Estimates, from a fitted model

For each compound: ML-estimated highest Raman-active frequency [cm⁻¹]; ML-estimated formation enthalpy [eV atom⁻¹]; ML-estimated modulus of compression [GPa]; ML-estimated Young's modulus [GPa]; ML-estimated melting point [kelvins]
CsN8: 2200, 0.29, 16.0, 18.4, 480
Cs2CaCBrO3: 1500, -2.24, 28.7, 32.3, 1124
K2NdSnSBr7: 280, -1.62, 14.6, 18.8, 737
KInC2N2: 2100, -0.01, 22.8, 24.7, 668
Ba3LaS10: 470, -1.59, 36.0, 49.8, 1292
Eu6N3ClO4: 550, -2.59, 114, 126, 1904
Nd2MoS2O10: 1200, -2.45, 71, 84, 1229
YbZn3N3: 590, -0.65, 147, 197, 1707
EuSrF4: 330, -4.17, 67, 83, 1544
La2Mg2S5: 380, -2.12, 66, 86, 1669
TiSbClO4: 880, -2.18, 54, 93, 1336
Rb3VO8: 900, -1.43, 30.8, 32.5, 822
Cu(HSO4)2 (copper(II) hydrogen sulfate): 2500, -1.33, 30.9, 51, 670
LiBrO3 (#167): 810, -0.73, 31.1, 51, 574
MgTiF6 (magnesium hexafluorotitanate): 670, -3.71, 41.0, 99, 1194
K3Co2F7: 450, -2.71, 59, 72, 1149